Q: What does an ML model of the study of adsorption in HSE06 (starting from r²SCAN's structures) give for the (110) surface of Y2NiIr (Fm-3m)?
A: The CO adsorption energy (HSE06) is -2.20 eV.

Task: estimate the ML model of the study of adsorption in HSE06 (starting from r²SCAN's structures) result for tetragonal YSc₂AlN(1 1 2) (P4/mmm, #123).
Answer: CO adsorption energy (HSE06) -2.82 eV

Q: What does ML-r2SCAN give for the (001) surface of NbIr2Te6 (C2/m)?
A: The adsorption energy of OOH calculated with the r²SCAN functional is 3.83 eV.

Task: estimate the ML-RPBE result for cubic ZrAlSi(1 1 1) (F4̄3m, #216).
Answer: CO adsorption energy using the revised PBE functional of Hammer, Hansen and Nørskov -0.88 eV

Task: estimate the ML model of the study of adsorption in HSE06+D4 (starting from r²SCAN's structures) result for cubic U₃Co₂₀C₆(1 1 1) (Fm3̄m, #225).
Answer: HSE06-D4 Ead of H -0.94 eV

Q: What does ML-RPBE give for monoclinic Au₂ZnSn₂(1 0 1̄) (P2₁/m, #11)?
A: The RPBE-calculated carbon adsorption energy ΔE_C* is 4.15 eV.

Q: What does ML-RPBE give for the (001) surface of Ti4Cu3 (I4/mmm)?
A: The CO adsorption energy using the revised PBE functional of Hammer, Hansen and Nørskov is -1.97 eV.

Q: What does an ML model of the study of adsorption in HSE06+D4 (starting from r²SCAN's structures) give for tetragonal BaSrIn₂Se₅(1 0 3) (I4/mcm, #140)?
A: The HSE06-D4 Ead of S is 0.01 eV.